| crystal | symmetry | method | mean sound velocity v_m [km s⁻¹] |
|---|---|---|---|
| Sr2Co2Ge2C | C2/m | ML-DFT (r2SCAN) | 2.91 |